Estimated by a model fitted to DFT

The Fe_i-Fe_i pair in silicon was studied in surrogate HSE06, where its complex binding energy with E_F at mid-gap equals 0.18 eV.

In on Hf's site next to Li on Hf's site in monoclinic HfO2 (P21/c) was studied in estimated HSE06, where its pair binding energy (In_Hf(-1) + Li_Hf(-3) → In_Hf–Li_Hf(-4)) equals -0.49 eV.